Machine-learning estimates, not calculations

Q: What does surrogate r2SCAN+rVV10 give for Ti₂AlC (0001) [P6₃/mmc] with a MnIr (112) [P4/mmm] overlayer?
A: The work of interfacial separation is 4.7 J/m².